| crystal | method | remark | electron injection barrier [eV] |
|---|---|---|---|
| Hf₅Si₃/c-BN(110) Schottky contact | ML-r2SCAN with HSE06 band edges | this method failed a lab check | 3.03 |